Predictions of a model fitted to DFT for known or invented materials:

1. hexagonal MnZnSi (P-62m): ML-r2SCAN E<sub>form</sub> -0.11 eV per atom
2. Zr5Ir2Bi2 (Cmce): ML-r2SCAN E<sub>form</sub> -0.70 eV per atom
3. Th7Cd2As5 (R3m): ML-r2SCAN E<sub>form</sub> -1.09 eV per atom
4. tetragonal Ca<sub>6</sub>Mn<sub>11</sub>Zn<sub>2</sub>Bi<sub>9</sub>Ir<sub>12</sub> (I4/mmm): ML-r2SCAN E<sub>form</sub> -0.41 eV per atom